# ML estimates for possibly hypothetical materials (not simulated directly)

BaSr(CO3)2 (11-1) (C2/c) | ML-RPBE | DFT-RPBE adsorption energy E_ads of O: 3.0 eV
GdBi6Ge5SbTe14 (Cm) | ML-r²SCAN+rVV10 | electron effective mass m*: 0.26 m_e
a-Al2O3–crystalline ReZr interface | ML-DFT-r2SCAN (remark: a learned potential made the glass) | unrelaxed work of separation: 3.9 J m-2
Ca2TaN3 (C2/c), Ta self-interstitial, Δμ at the growth limit of lowest defect ΔHf | ML-r²SCAN with HSE06 band edges (remark: further charges may be stable) | ΔHf (EF = E_VBM + Eg/2): 3.2 eV
Sr4Ga15FePd (010) (C2/m) | ML-DFT-r2SCAN | E_surf: 0.9 J m-2
a-SiO2–Os3Al interface | ML-DFT-r2SCAN (remark: a learned potential made the glass; this method failed a lab check) | effective work function: 4.3 eV
Ca2ThRu2 (I4/mmm), Ca and Ru on each other's sites, charge: 0 | ML-DFT-r2SCAN | swap energy ΔE_swap for two nearby atoms: 2.6 eV
Mg0.5625Zn0.4375Se/In0.375Al0.25Ga0.375As interface, pseudomorphic on In0.375Ga0.625As(110) | ML-HSE06 with spin–orbit coupling (remark: this method failed a lab check) | barrier height for electrons going from Zn0.4375Mg0.5625Se to In0.375Al0.25Ga0.375As: -0.4 eV
LaTa3Ti3Si6Pt2 (1110) (I-4m2) | ML-DFT-r2SCAN | nitrogen adsorption energy calculated with the r²SCAN functional: -2.2 eV
AuInSiTe4 (P222) | ML-DFT-r2SCAN | formation energy: -0.2 eV/atom
yttrium oxide (110)/potassium magnesium fluoride (100) junction | ML-r²SCAN+rVV10 with HSE06 band edges | barrier height for holes going from Y2O3 to KMgF3: 3.0 eV
CuF4 (110) (C2/c), from the bulk band edges | ML-DFT-HSE06 | ionization potential: 10.9 eV